formula & space group & theory & result \\
\hline
Mo$_2$CrCs$_2$O$_8$ & P$\bar{1}$, triclinic & ML-r2SCAN+U & FM stabilisation energy against the most favourable competing order -13 meV per magnetic atom \\
VRuPtW & Pmmm, orthorhombic & ML-r2SCAN & root mean square (RMS) electron velocity on the Fermi surface 5.79 ×10⁵ m/s \\
Pb$_2$Rh$_2$Hf$_3$ & I4/mmm, tetragonal & ML-r2SCAN & bare Drude plasma energy 4.05 eV \\
Ba2LaAu & Pnma & ML-r2SCAN & electronic density of states N(E$_F$) with SO coupling 0.92 per eV per atom \\